Learned estimates of DFT results for known or invented materials:

When an antiperovskite SnY3C(211) slab is calculated with ML-r2SCAN meta-GGA, the work function φ is 2.83 eV. We ran ML-DFT (PBEsol) on a tetragonal HgBeGe2As4(110) slab (I-42m) and found that its work function φ is 4.90 eV. We ran ML-DFT (PBEsol) on the (20-21) surface of Ta2N (P-31m) and found that its work function φ is 3.67 eV. We ran ML-r2SCAN meta-GGA on an orthorhombic lanthanum iridium silicide La2IrSi(211) slab (Amm2) and found that its work function φ is 2.91 eV. We ran ML-r2SCAN meta-GGA on the (10-11) face of hexagonal VMg3 intermetallic (P6/mmm) and found that its work function φ is 3.71 eV. When an orthorhombic niobium molybdenum boride NbMo2B(101) slab (Cmcm) is calculated with ML-DFT (PBEsol), the work function φ is 4.62 eV. When an orthorhombic hafnium zirconium phosphide HfZrP(112) slab (Pnma) is calculated with ML-r2SCAN meta-GGA, the work function φ is 3.70 eV. When a trigonal strontium yttrium palladium phosphide SrYPd2P2(001) slab (P-3m1) is calculated with ML-r2SCAN meta-GGA, the work function φ is 1.57 eV.